Machine-learning estimates, not calculations

zinc-blende InP (space group F-43m), O on P's site next to interstitial Cr by surrogate DFT-HSE06 (remark: shallow levels aren't counted) -> (0/+) donor level above the valence band 1.07 eV